Formula	Symmetry	Case	Theory	Result
Ba1 Br2 Eu1 N2 Pb1	P21	calculated at 300 K	ML-r2SCAN	volumetric heat capacity at constant volume 1.44 MJ/(m³ K)
Bi2TeSCl2	Cc	-	ML-HSE06	optical birefringence 0.615